Estimates, from a fitted model

Columns: ML-estimated volume per atom [Å³ per atom]; ML-estimated melting point [K]; ML-estimated bulk modulus [GPa]; ML-estimated heat of formation [eV/atom]; ML-estimated Debye temperature θ_D [K]
Mn2AsIO4, 16.6, 1400, 61, -1.65, 290
TiP2Br8O3, 28, 430, 10.1, -1.31, 140
BH8C4ClO2F2, 10.3, 340, 11.9, -0.83, 290
Nd3GeC, 25, 1800, 74, -0.64, 270
Pr3NbO7, 14.5, 2300, 120, -3.53, 420
AgH8Br2Cl5, 17.8, 280, 10.6, -0.57, 160
K0.9Rb0.1O, 19.5, 920, 34.9, -1.29, 280
Dy2Ni2.8Pd0.2Si5, 15.2, 1600, 139, -0.77, 440